ML estimates for real and hypothetical materials

We ran ML-HSEsol on tetragonal GaGe2Si4As (I-42m, #121) and found that its predicted direct band gap is 1.12 eV.

We ran ML-HSE06 on orthorhombic ordered Cd0.5Zn0.5Sb2 (P212121, #19) and found that its predicted direct band gap is 1.14 eV.

We ran ML-r2SCAN+U on Mg2TeO5 (C2/c) and found that its predicted direct band gap is 3.36 eV.

We ran ML-HSE06 on cubic ordered Mg0.5Cd0.5Al2O4 (F-43m, #216) and found that its predicted direct band gap is 5.39 eV.

When monoclinic Bi2SeInO6 (P21, #4) is calculated with ML-r2SCAN+rVV10, the predicted direct band gap is 1.74 eV.

When triclinic CsAg2TeBr (P-1, #2) is calculated with ML-r2SCAN+rVV10, the predicted direct band gap is 1.52 eV.

We ran ML-r²SCAN on hexagonal ordered Rb0.5K0.5PO3 (P-62m, #189) and found that its predicted direct band gap is 5.55 eV.

When tetragonal MgGa2SnAs4 (I-42m, #121) is calculated with ML-r²SCAN, the predicted direct band gap is 0.81 eV.

When K2Zn3(SeO3)4 (P-1) is calculated with ML-r2SCAN+U, the predicted direct band gap is 4.58 eV.

When triclinic Cr3Fe4NiPdO18 (P-1, #2) is calculated with ML-HSE06, the predicted direct band gap is 2.51 eV.

We ran ML-r²SCAN on tetragonal RuVF6 (I4/mmm, #139) and found that its predicted direct band gap is 0.44 eV.

We ran ML-r2SCAN+U on monoclinic Rb2Cr3Br2F6 (P21/c, #14) and found that its predicted direct band gap is 2.39 eV.

When monoclinic MnBiO4I (C2/m, #12) is calculated with ML-r2SCAN+U, the predicted direct band gap is 1.00 eV.

We ran ML-HSE06 on monoclinic KLu2NbO6 (C2/m, #12) and found that its predicted direct band gap is 5.31 eV.

When triclinic Mg2Sn2(TeO4)(SO4)5 (P1, #1) is calculated with ML-r2SCANh, the predicted direct band gap is 4.22 eV.

When triclinic Cu2TaO4Cl (P-1, #2) is calculated with ML-r2SCAN+U+rVV10, the predicted direct band gap is 1.76 eV.

When Mn5Cr4O12 (P-1) is calculated with ML-r2SCAN+U+rVV10, the predicted direct band gap is 1.29 eV.

When Al6FeOF14 (P-1) is calculated with ML-HSE06, the predicted direct band gap is 3.78 eV.

When monoclinic Cu2PtZrO6 (P21/c, #14) is calculated with ML-r²SCAN, the predicted direct band gap is 0.82 eV.

When TlPaI6 (C2/m) is calculated with ML-r2SCAN+rVV10, the predicted direct band gap is 1.49 eV.

We ran ML-HSE06 on monoclinic K8(SH)4(SeH)3F (Pm, #6) and found that its predicted direct band gap is 3.83 eV.

We ran ML-HSE06+D3 on orthorhombic KGe2N3 (Cmc21, #36) and found that its predicted direct band gap is 3.74 eV.

We ran ML-HSE06 on rhombohedral Cs2NaGa3Cl12 (R-3m, #166) and found that its predicted direct band gap is 5.33 eV.

We ran ML-r2SCAN+rVV10 on rhombohedral BaMgPo2 (R-3m, #166) and found that its predicted direct band gap is 1.61 eV.

When monoclinic ordered Ba0.75Sr0.25O (C2/m, #12) is calculated with ML-r²SCAN, the predicted direct band gap is 2.65 eV.

We ran ML-r²SCAN on orthorhombic Ta2NbO7Cl (Cmmm, #65) and found that its predicted direct band gap is 2.50 eV.

When triclinic C11H15TaO (P-1, #2) is calculated with ML-r2SCAN+rVV10, the predicted direct band gap is 2.99 eV.

We ran ML-HSE06 on triclinic C13H15FSb2O3 (P-1, #2) and found that its predicted direct band gap is 4.30 eV.

When monoclinic Cs3BS3 (C2/m, #12) is calculated with ML-HSE06, the predicted direct band gap is 3.63 eV.

We ran ML-HSE06 on Cs5Mo3I2ClO10 (P-1) and found that its predicted direct band gap is 3.75 eV.

When triclinic CuMoF5 (P-1, #2) is calculated with ML-HSE06, the predicted direct band gap is 1.51 eV.

When monoclinic MgGa4SnTe2Se2 (P21, #4) is calculated with ML-r²SCAN, the predicted direct band gap is 1.10 eV.